Approximate values: calculated results with some random noise added.

Based on approximate HSE, the pair binding energy for neutral defects (energy released on pairing) for the (O_N–B_Al) defect complex in 2H-aluminum nitride is estimated at 1.12 eV.
Method: approximate HSE; property: pair binding energy for neutral defects (energy released on pairing); structure: the (V_Sn–N_O) defect complex in α-tin monoxide; value: -0.3 eV.
The pair binding energy for neutral defects (energy released on pairing) for the (V_Si–Ge_Si) defect complex in diamond cubic silicon (Fd-3m), according to approximate HSE, is 0.2 eV.
Approximate HSE | the (Mg_Ga–Mg_Ga) defect complex in wurtzite gallium nitride | pair binding energy for neutral defects (energy released on pairing) | -0.07 eV
For a system consisting of the (Nb_Zr–C_O) defect complex in monoclinic zirconia, the approximate HSE pair binding energy for neutral defects (energy released on pairing) is about 2.19 eV.
For the (F_O–F_O) defect complex in rutile germanium dioxide, the pair binding energy for neutral defects (energy released on pairing) at the approximate HSE level of theory is about 0.02 eV.
The approximate HSE value of the pair binding energy for neutral defects (energy released on pairing) for the (La_Zr–La_Zr) defect complex in zirconium silicate (I4_1/amd) is 0.14 eV.
Within the approximate HSE approximation, the pair binding energy for neutral defects (energy released on pairing) for the (H_i–Zn_Si) defect complex in diamond cubic silicon takes the value 2.5 eV.
The approximate HSE data give the pair binding energy for neutral defects (energy released on pairing) for Cl on S's site next to Se on S's site in 2H-MoS2 (P63/mmc) (remark: Cl_S–Se_S(0) has its parts in two layers) as about 0.09 eV.
In the case of the (Si_Y–Ca_Y) defect complex in cubic yttrium oxide (Ia-3), the pair binding energy for neutral defects (energy released on pairing) from approximate HSE is about 4.4 eV.
Within the approximate HSE approximation, the pair binding energy for neutral defects (energy released on pairing) for the (Mg_Zr–Al_Zr) defect complex in monoclinic zirconia (remark: the host may rearrange around Al_Zr–Mg_Zr(0)) takes the value 1.6 eV.
Approximate HSE pair binding energy for neutral defects (energy released on pairing) for Al on Hf's site next to Ca on Hf's site in monoclinic HfO2 (P21/c) (remark: the host may rearrange around Al_Hf–Ca_Hf(0); the host may rearrange around Ca_Hf(0)): 0.8 eV.
With the approximate HSE functional, the pair binding energy for neutral defects (energy released on pairing) for the (H_i–V_Te) defect complex in sphalerite zinc telluride (remark: v_Te–H_i can rearrange into a lower defect; v_Te can rearrange into a lower defect) works out to 1.71 eV.
For reference, the approximate HSE pair binding energy for neutral defects (energy released on pairing) for N on C's site next to Si on C's site in C (Fd-3m) is about 0.8 eV.
